Compound & Space group & Theory & Remark & Result \\
\hline
Si$_{0.96875}$Ge$_{0.03125}$/Si$_{0.1875}$Ge$_{0.8125}$ interface grown on Ge(110) & - & ML-HSE06+SOC & this method failed a lab check & valence-band edge of the first layer above that of the second layer -0.4 eV \\
Pd$_{23}$ZnSb$_{12}$Te$_{12}$ & R3 & ML-r2SCAN meta-GGA & - & elastic shear modulus 28 GPa \\